Machine-learning estimates, not calculations

compound & symmetry & system & functional & result \\
\hline
ZrO2 & P42/nmc & N migration by the vacancy mechanism, tetragonal, on O's site, paired with a vacancy of O, charge -1 & ML-estimated HSE06 & rate-limiting migration barrier 2.48 eV \\
CaF2 & - & interstitially diffusing Cr carrying total charge +3, fluorite-type & surrogate r2SCAN & activation energy for migration 2.46 eV \\
HfO2 & P21/c & P migration by the interstitial mechanism, monoclinic, charge +1 & ML-estimated r2SCAN & migration barrier 2.32 eV \\
TiO2 & I41/amd & interstitial Mn in charge state +1, anatase & ML-estimated r2SCAN & rate-limiting migration barrier 0.92 eV \\